Output of a DFT surrogate for real and hypothetical materials (not simulated directly).

Calculations on ZrBOx glass (Zr:B = 95:5) with ML-r2SCAN (remark: a learned potential made the glass) yield a static dielectric constant of 23.
Calculations on AlSb(110) contacted by Ta2Si with ML-r2SCAN with HSE06 band edges (remark: this method failed a lab check) yield an electron Schottky barrier of 0.8 eV.
Calculations on Si0.69Zr0.2Ba0.11Ox glass with ML-r2SCAN+rVV10 (remark: a learned potential made the glass) yield a density of 3.2 g/cm3.
With ML-r2SCAN+rVV10 with HSE06 band edges, we obtain for cubic Fe3Al(110)/tetragonal ZrSiO4(100) (remark: this method failed a lab check) an electron Schottky barrier of 1.8 eV.
Calculations on As–S glass (63 at.% As and 37 at.% S) with ML-r2SCAN+D3 (remark: a learned potential made the glass) yield a ΔEf of 0.0 eV per atom.
Calculations on the NbB(010)/Zn(0001) interface with ML-r2SCAN+rVV10 (remark: this method failed a lab check) yield an interfacial work of separation of 3.3 J m⁻².
With ML-r2SCAN, we obtain for Ca in Cu at 700 K a Gibbs free energy of grain boundary segregation of -1.3 eV.
With ML-r2SCAN with HSE06's shift, we obtain for As–Te glass (28 at.% As and 72 at.% Te) (remark: a learned potential made the glass; this method failed a lab check) an estimated Tauc band gap of 0.6 eV.
Calculations on Ti0.53Nb0.23Ba0.18Ga0.06Ox glass with ML-r2SCAN+rVV10 (remark: a learned potential made the glass) yield an energy of formation of -3.2 eV per atom.
Calculations on the (112) surface of Zr4Co4Si7 (I4/mmm) with ML-r2SCAN yield an Ead of H using r²SCAN of -1.1 eV.
Calculations on CdS(0001) contacted by FeGe with ML-r2SCAN yield an interface energy of 1.2 J m⁻².
Calculations on FeGa7In24N32 (Cm) with ML-r2SCAN yield a K0 of 149 GPa.